Surrogate-model predictions

According to surrogate HSE06, the vacancy–Be complex (Va_{O}–Be_{Al}) in α-Al2O3 has a pair binding energy (Be_{Al}⁰ + Va_{O}⁺² -> (Be_{Al}-Va_{O})⁺², energy released on pairing) of 1.25 eV.

According to ML-HSE06, C on N's site next to interstitial C in wurtzite GaN [P63mc] has a pair binding energy (C_{N}⁻¹ + C_{i}⁺² -> (C_{N}-C_{i})⁺¹, energy released on pairing) of 2.91 eV.

According to ML-HSE06, the Ca–Al complex (Ca_{Hf}–Al_{Hf}) in HfZrO4 [Pc] (atomically ordered alloy) has a pair binding energy (Fermi level at the host's own trapped hole's level, energy released on pairing) of 1.44 eV.

According to estimated HSE06, the Sb–Ga complex (Sb_{Ge}–Ga_{Ge}) in hexagonal GeO2 has a pair binding energy (neutral defects, energy released on pairing) of 4.22 eV.

According to ML-HSE06, La on In's site next to S on O's site in bixbyite In2O3 [Ia-3] has a pair binding energy (neutral defects, energy released on pairing) of -0.12 eV.

According to surrogate HSE06, a vacancy of O next to interstitial Na in monoclinic HfO2 [P21/c] has a pair binding energy (Fermi level at the host's own trapped hole's level, energy released on pairing) of -0.13 eV.

According to surrogate HSE06, the Ti–Al complex (Ti_{Sn}–Al_{Sn}) in rutile SnO2 [P42/mnm] has a pair binding energy (Al_{Sn}⁰ + Ti_{Sn}⁺¹ -> (Al_{Sn}-Ti_{Sn})⁺¹, energy released on pairing) of 0.47 eV.

At the surrogate HSE06 level, the Cl–Si complex (Cl_{i}–Si_{Ga}) in beta-Ga2O3 shows a pair binding energy (Si_{Ga}⁺¹ + Cl_{i}⁺¹ -> (Si_{Ga}-Cl_{i})⁺², energy released on pairing) of -0.39 eV.

According to ML-estimated HSE06, interstitial Cl next to interstitial K in 2H-MoS2 [P63/mmc] has a pair binding energy (EF = Ev + Eg/2, energy released on pairing) of 0.08 eV.

According to ML-estimated HSE06, Sn on Ga's site next to Zn on Ga's site in zinc-blende GaP [F-43m] has a pair binding energy (Sn_{Ga}⁺¹ + Zn_{Ga}⁻¹ -> (Sn_{Ga}-Zn_{Ga})⁰, energy released on pairing) of 0.36 eV.

According to ML-estimated HSE06, the H–S complex (H_{i}–S_{O}) in hexagonal La2O3 has a pair binding energy (S_{O}⁺² + H_{i}⁺¹ -> (S_{O}-H_{i})⁺³, energy released on pairing) of 0.08 eV.

According to ML-HSE06, a vacancy of O next to interstitial Cr in monoclinic ZrO2 [P21/c] has a pair binding energy (Va_{O}⁺¹ + Cr_{i}⁺¹ -> (Va_{O}-Cr_{i})⁺², energy released on pairing) of 0.82 eV.

According to estimated HSE06, the Ge–Ca complex (Ge_{Be}–Ca_{Be}) in wurtzite BeO has a pair binding energy (Ca_{Be}⁰ + Ge_{Be}⁰ -> (Ca_{Be}-Ge_{Be})⁰, energy released on pairing) of 0.33 eV.

At the estimated HSE06 level, the Se–Mo complex (Se_{S}–Mo_{W}) in 2H-WS2 [P63/mmc] shows a pair binding energy (Mo_{W}⁰ + Se_{S}⁰ -> (Mo_{W}-Se_{S})⁰, energy released on pairing) of -0.1 eV.

At the ML-HSE06 level, Sb on Si's site next to interstitial Na in zinc-blende SiGe [F-43m] (an ordered alloy) shows a pair binding energy (Sb_{Si}⁺¹ + Na_{i}⁺¹ + 2 e⁻ -> (Sb_{Si}-Na_{i})⁰, energy released on pairing) of 0.1 eV.

At the ML-predicted HSE06 level, the Sn–Ag complex (Sn_{In}–Ag_{In}) in InP shows a pair binding energy (p-type limit, EF = Ev, energy released on pairing) of 0.13 eV.

At the ML-predicted HSE06 level, Ge on Zn's site next to Nb on Zn's site in zinc-blende ZnS [F-43m] shows a pair binding energy (EF = Ev + Eg/2, energy released on pairing) of 0.11 eV.

According to ML-predicted HSE06, F on As's site next to interstitial Mn in zinc-blende GaAs [F-43m] has a pair binding energy (F_{As}⁰ + Mn_{i}⁺¹ -> (F_{As}-Mn_{i})⁺¹, energy released on pairing) of 1.14 eV.

According to estimated HSE06, C on Mg's site next to a vacancy of Mg in MgO [Fm-3m] has a pair binding energy (C_{Mg}⁻² + Va_{Mg}⁻² -> (C_{Mg}-Va_{Mg})⁻⁴, energy released on pairing) of -0.81 eV.

At the ML-predicted HSE06 level, Sb on Ge's site next to interstitial Be in diamond-cubic Ge [Fd-3m] shows a pair binding energy (Sb_{Ge}⁺¹ + Be_{i}⁰ -> (Sb_{Ge}-Be_{i})⁺¹, energy released on pairing) of 0.35 eV.

At the ML-estimated HSE06 level, In on Si's site next to interstitial Cl in diamond cubic Si [Fd-3m] shows a pair binding energy (In_{Si}⁻¹ + Cl_{i}⁺¹ -> (In_{Si}-Cl_{i})⁰, energy released on pairing) of 0.73 eV.

At the estimated HSE06 level, the N–Pt complex (N_{i}–Pt_{C}) in 4H-SiC shows a pair binding energy (neutral defects, energy released on pairing) of 1.7 eV.

At the surrogate HSE06 level, the Sc–Lu complex (Sc_{Ti}–Lu_{Sr}) in tetragonal SrTiO3 shows a pair binding energy (Lu_{Sr}⁺¹ + Sc_{Ti}⁻¹ -> (Lu_{Sr}-Sc_{Ti})⁰, energy released on pairing) of -0.1 eV.

At the surrogate HSE06 level, the O–Ni complex (O_{C}–Ni_{C}) in cubic diamond (C) shows a pair binding energy (Ni_{C}⁺¹ + O_{C}⁺¹ -> (Ni_{C}-O_{C})⁺², energy released on pairing) of 3.25 eV.